Neural-network predictions (not simulated directly).

| Compound | Space group | System | Theory | Result |
|---|---|---|---|---|
| SrPt₄In₄ | P6₃/mmc, no. 194 | neutral In vacancy, in the indium-rich limit | ML-DFT-r2SCAN | change in net magnetic moment 0.00 μB |
| V₄Si₂CN | P4mm, no. 99 | - | ML-DFT-r2SCAN | speed of sound (longitudinal) 8.78 km s⁻¹ |
| Eu2Ag2P7NO24 | P21 | - | ML-DFT-r2SCAN | S-wave velocity VS 2.67 km s⁻¹ |
| LiPr₂(SO₄)₂F₃ | C2/c, no. 15 | temperature: 300 K | ML-DFT-r2SCAN | κ-weighted median phonon relaxation time 5.5 ps |